Approximate values from a learned model for known or invented materials.

When the (001) facet of Fe₂As₂O₇ in P-1 (from the bulk band edges) is calculated with ML-r²SCAN+U, the ionisation energy is 5.77 eV.
When the (010) facet of ordered Ba₀.₂₅Sr₀.₇₅S in Cmmm (from the bulk band edges) is calculated with ML-hybrid DFT (HSE06), the ionisation energy is 5.01 eV.
When the (401) facet of Ra₅CaS₆ in C2/m (from the bulk band edges) is calculated with ML-r²SCAN+rVV10, the ionisation energy is 4.40 eV.
We ran ML-DFT (r2SCAN) on the (100) facet of C₇H₁₂Cl₃NO₄ in P-1 (from the bulk band edges) and found that its ionisation energy is 6.48 eV.
When the (114) facet of Ba₄Mg₃Al₄O₁₂ in I4/mmm (from the bulk band edges) is calculated with ML-DFT (r2SCAN), the ionisation energy is 2.91 eV.
When the (10-1) facet of Rb₂MgThSe₄ in P2/m (from the bulk band edges) is calculated with ML-r²SCAN+rVV10, the ionisation energy is 4.69 eV.
When the (001) facet of NpO(AsO₄) in P4/n (from the bulk band edges) is calculated with ML-DFT (r2SCAN), the ionisation energy is 7.48 eV.
We ran ML-DFT (r2SCAN) on the (10-10) facet of GeNb(PO₄)₃ in R3c (from the bulk band edges) and found that its ionisation energy is 10.32 eV.
When the (01-12) facet of GaInO₃ in R-3 (from the bulk band edges) is calculated with ML-hybrid DFT (HSE06), the ionisation energy is 7.38 eV.
When the (001) facet of Sr₃Se₂O₈ in C2 (from the bulk band edges) is calculated with ML-hybrid DFT (HSE06), the ionisation energy is 5.83 eV.
When the (0001) facet of SrHf₂HgO₆ in R-3 (from the bulk band edges) is calculated with ML-DFT (r2SCAN), the ionisation energy is 5.75 eV.
When the (110) facet of Ba₄UTi₁₃Cu₉O₄₂ in C2/m (from the bulk band edges) is calculated with ML-hybrid DFT (HSE06), the ionisation energy is 6.87 eV.
When the (100) facet of Sr₇Ga₄Au₂S₁₆O₁₆ in P1 (from the bulk band edges) is calculated with ML-DFT (r2SCAN), the ionisation energy is 5.37 eV.
We ran ML-r²SCAN+rVV10 on the (112) facet of FrAuSe₂ in P4/mbm (from the bulk band edges) and found that its ionisation energy is 4.88 eV.
When the (001) facet of YNbO₄ in P2₁/c (from the bulk band edges) is calculated with ML-DFT (r2SCAN), the ionisation energy is 6.67 eV.
We ran ML-r²SCAN+U on the (100) facet of FeRhO₂(SO₄) in Fddd (from the bulk band edges) and found that its ionisation energy is 6.74 eV.
We ran ML-hybrid DFT (HSE06) on the (012) facet of Na₂RuNbO₆ in I2₁2₁2₁ (from the bulk band edges) and found that its ionisation energy is 6.86 eV.
We ran ML-hybrid DFT (HSE06) on the (111) facet of Sc₂O₂IBr in C2/m (from the bulk band edges) and found that its ionisation energy is 6.66 eV.
When the (1-12) facet of C₆H₄AgP₅ in P-1 (from the bulk band edges) is calculated with ML-r²SCAN+rVV10, the ionisation energy is 5.20 eV.
When the (001) facet of SnSbSe₂F in P-1 (from the bulk band edges) is calculated with ML-hybrid DFT (HSE06), the ionisation energy is 5.41 eV.
When the (001) facet of YZnB₅O₁₀ in P2₁/c (from the bulk band edges) is calculated with ML-hybrid DFT (HSE06), the ionisation energy is 8.45 eV.
We ran ML-hybrid DFT (HSE06) on the (100) facet of Cs₂CuF₄ in Cmce (from the bulk band edges) and found that its ionisation energy is 5.75 eV.
When the (100) surface of LuKF6 in Fm-3m (from the bulk band edges) is calculated with ML-hybrid DFT (HSE06), the ionisation energy is 10.41 eV.
We ran ML-hybrid DFT (HSE06) on the (001) facet of RuGe₂S₄ in P-1 (from the bulk band edges) and found that its ionisation energy is 5.79 eV.